README: all listed values are machine-learned estimates of what the stated method would give and should not be cited as calculations or measurements. Some random noise has been added.

With exchange and correlation described by ML-estimated r2SCAN, the minimum segregation energy (interface minus semiconductor interior, at the most favourable site) for substitutional Bi at the interface of Si(001) with an overlayer of Pt3Sn (remark: an idealized interface) is -1.8 eV.
ML-estimated r2SCAN+rVV10 | Si2N2O(010) (sinoite structure) coated with In(101), with S at a coverage of 1.33 ML at the boundary (remark: this method failed its lab check) | interfacial work of separation (both surfaces relaxed, impurity retained by the one that binds it more strongly) | about 0.7 J/m2
The ML-estimated r2SCAN+rVV10 data give the separation energy per unit area (after relaxation, impurity kept on the side that minimizes the energy) for the TiAl(101)-on-YF3(010) (β-YF3 structure) interface carrying Ti at a coverage of 0.62 ML (remark: this method failed a lab check: a work of adhesion's change between two substrates) as 1.0 J/m².
When Re at a site normally held by Al next to one N atom in an interstitial position in LaAlO3 (R-3c) is treated with ML-estimated HSE06, the binding energy (cost of moving the two defects far apart, all species neutral) is 2.22 eV.
With the ML-estimated HSE06 functional, the neutral-pair binding energy for the nearest-neighbour pair of substitutional Ru and the Fe_i defect in silicon works out to 1.52 eV.
The predicted relaxed film-substrate work of separation for NiAl(110) bonded to α-MoB-type WB(112) with C impurities at 4.3e14 cm⁻² in between (remark: not checked against measurements), using ML-estimated r2SCAN, is about 2.4 J/m².
The neutral-pair binding energy (positive when the pair is more stable than its separate neutral parts) for an extra Mn atom between lattice sites and substitutional Cu on the Si site on neighbouring sites in SiC (P63mc), according to ML-estimated HSE06, is 4.23 eV.
The binding energy (drop in energy from two distant neutral defects to one neutral pair) for silicon with Ru at an interstitial site sitting right next to substitutional Sr on the Si site, according to ML-estimated HSE06, is about 3.1 eV.
The ML-estimated HSE06 data give the complex binding energy (sum of the two neutral formation energies minus that of the neutral pair) for a single N interstitial immediately neighbouring Br occupying one Si site in SiGe, ordered as zinc blende (the real alloy is random) as about 1.5 eV.
The ML-estimated r2SCAN value of the work of separation (relaxed, with the impurity staying on whichever surface gives the lower energy) for TiN(001)/C49-type TiSi2(001) with 0.25 ML of H between film and substrate (remark: not checked against measurements) is 0.7 J/m2.
Within the ML-estimated HSE06 approximation, the defect-pair binding energy for a pair of adjacent defects in In0.5Ga0.5As, with In and Ga in alternate (001) planes (the real alloy is mostly random) comprising a vacancy on the In sublattice and Pt at a site normally held by In (remark: all defects neutral) takes the value -0.6 eV.
Property: work of separation; system: a layer of Rh(001) on a substrate of LaAlO3(10-10) (rhombohedral perovskite structure) with Si at a dose of 1.1e15 cm^-2 sandwiched between them (remark: this method failed a lab check: a work of adhesion's change between two substrates); ML-estimated r2SCAN+rVV10 value: 1.7 J/m².
With exchange and correlation described by ML-estimated r2SCAN, the interface segregation energy for Sr on Si(111) with one Fe atom in an interstitial position at the interface (remark: an idealized interface) is -1.35 eV.
